Estimated by a model fitted to DFT

surrogate r2SCAN+rVV10 predicts that the HgPo(110)/Au(110) interface has a work of separation per unit area of 1.6 J/m2.